Estimated by a model fitted to DFT

surrogate HSE06 run on monoclinic HfO2, Nb on Hf's site next to Te on O's site finished: energy released by the reaction Nb_Hf(+1) + Te_O(0) → Nb_Hf–Te_O(+1) = 0.55 eV
estimated HSE06 run on bulk 2H-MoS2, one F atom in place of a host S atom as a nearest neighbour of interstitial Cr (remark: shallow levels aren't counted) finished: CBM-referenced depth of ε(+2/+1) = 1.35 eV
estimated DFT-HSE06 run on 3C-SiC (F-43m), substitutional vanadium on the silicon site paired with substitutional boron on the silicon site (remark: shallow levels aren't counted) finished: (-/0) level relative to the valence band maximum = 1.54 eV
surrogate HSE06 run on alpha-Al2O3 (R-3c), F at a site normally held by O immediately neighbouring Ta on the Al sublattice (remark: shallow levels aren't counted) finished: transition level above valence band (+2/+1) = 5.2 eV
ML-predicted r2SCAN run on bulk 2H-WS2, Y interstitial, q = +1 finished: hopping barrier for long-range diffusion = 1.59 eV
ML-predicted HSE06 run on β-Si3N4, Zr on the Si sublattice paired with substitutional Ga on the N site at nearest-neighbour distance (remark: shallow levels aren't counted) finished: thermodynamic +1/0 level above the valence band = 2.2 eV
estimated r2SCAN run on Cu2O (Pn-3m), Cr migration by the interstitial mechanism, cuprite, charge +2 finished: migration barrier = 0.64 eV
surrogate HSE06 run on c-BN, Cu_B-Se_N complex (remark: shallow levels aren't counted) finished: thermodynamic charge transition level (0/-1) from the valence band = 2.52 eV
ML-estimated HSE06 run on α-quartz SiO2, I_O substitutional defect next to the Al_Si substitutional defect (remark: shallow levels aren't counted) finished: 0/-1 level relative to the VBM = 7.23 eV
ML-predicted r2SCAN run on NiSi2 (Fm-3m), As hopping via vacancies, fluorite-type, on Ni's site, paired with a vacancy of Ni finished: migration energy = 3.02 eV
surrogate r2SCAN run on TiO2 (P42/mnm), Sn_int, q = 0, rutile finished: migration barrier = 1.06 eV
ML-estimated HSE06 run on 2H-WSe2, substitutional arsenic on the selenium sublattice next to lanthanum at a tungsten site finished: equilibrium binding energy at mid-gap = -0.19 eV
surrogate HSE06 run on wurtzite ZnO, Cu interstitial paired with a H atom at an interstitial site (remark: shallow levels aren't counted) finished: ε(+2/0) referenced to the valence band edge = 2.46 eV
ML-estimated HSE06 run on zinc-blende GaAs, nearest-neighbour pair of C occupying one As site and Al on the Ga sublattice finished: energy gain upon Al_Ga(0) + C_As(-1) → Al_Ga–C_As(-1) = 0.07 eV
ML-predicted HSE06 run on fluorite CaF2, B on Ca's site next to interstitial O finished: binding energy for E_F pinned at the conduction band's bottom = -0.07 eV
ML-predicted HSE06 run on zinc-blende SiGe (F-43m), nearest-neighbor pair of a V_Si vacancy and Al in place of one Ge atom, an ordered alloy finished: binding energy (attraction positive) for Al_Ge(-1) + v_Si(+1) → Al_Ge–v_Si(0) = 1 eV
estimated HSE06 run on Hf0.5Zr0.5O2 in hafnia's polar orthorhombic form, with Hf and Zr in alternate (001) planes, Ge replacing a Zr atom paired with Zn replacing a Hf atom (remark: shallow levels aren't counted) finished: transition level for +1/0 relative to the VBM = 0.75 eV
ML-HSE06 run on diamond cubic Si (Fd-3m), F_Si-In_Si pair (remark: shallow levels aren't counted) finished: ε(0/-1) measured down from the conduction band edge = 0.03 eV
surrogate HSE06 run on magnesium monoxide, Mg-site C next to interstitial vanadium finished: Eb (C_Mg[+2] + vanadium_i[+3] ⇌ (C_Mg–vanadium_i)[+5], positive = bound) = -0.6 eV
ML-estimated HSE06 run on beta-Ga2O3, Al_Ga-Fe_Ga pair finished: binding energy (positive if they attract) (Al_Ga(0) + Fe_Ga(+1) → Al_Ga–Fe_Ga(+1)) = 0.03 eV
estimated HSE06 run on zircon-type HfSiO4, complex of substitutional Ga on the Hf sublattice and substitutional Y on the Hf sublattice (remark: shallow levels aren't counted) finished: transition level above valence band (+1/0) = 0.22 eV
estimated HSE06 run on wurtzite GaN (P63mc), complex of silver substituting for gallium and an aluminum atom occupying a gallium site finished: pair binding energy for a Fermi level at the conduction band's bottom = 0.06 eV
ML-HSE06 run on ZrO2 (P42/nmc), interstitial Sb diffusion, tetragonal, charge -1 finished: migration energy = 1.02 eV
ML-HSE06 run on zinc-blende InP, Te occupying one P site next to an interstitial C atom (remark: shallow levels aren't counted) finished: +1/0 charge-state transition energy above the VBM = 0.89 eV
ML-predicted HSE06 run on wurtzite AlN, Li at a site normally held by Al paired with the Mn_Al substitutional defect at nearest-neighbour distance finished: complex binding energy, Li_Al(-2) + Mn_Al(-1) → Li_Al–Mn_Al(-3) = -1.06 eV
ML-predicted HSE06 run on sinoite (Si2N2O), C on O's site next to interstitial Cu finished: stabilization energy of the pair in C_O(-2) + Cu_i(-1) → C_O–Cu_i(-3) = -0.24 eV
estimated HSE06 run on rutile GeO2, nearest-neighbour configuration of the H_i defect and a single Lu atom replacing Ge (remark: shallow levels aren't counted) finished: energy of the +1/0 transition below the conduction band bottom = 3.45 eV
ML-predicted HSE06 run on InGaZnO4 (P2/m), interstitial F atom with the Br-on-O substitution as its nearest neighbour, an ordered alloy finished: fixed-charge binding energy for Br_O(+1) + F_i(0) → Br_O–F_i(+1) = 0.77 eV
surrogate HSE06 run on BeO, interstitial W, q = +2, wurtzite finished: migration energy = 2.28 eV
ML-estimated HSE06 run on cubic Y2O3 (Ia-3), C-on-O substitution and the Cl-on-O substitution side by side finished: neutral binding energy = 2.52 eV
ML-estimated r2SCAN run on zinc-blende CdTe, mobile interstitial C in the +2 charge state finished: migration barrier = 0.79 eV
estimated HSE06 run on zinc-blende AlAs, single Cu interstitial as a nearest neighbour of the W_Al substitutional defect finished: binding energy (positive if they attract) (Fermi level at the valence band's top) = -0.79 eV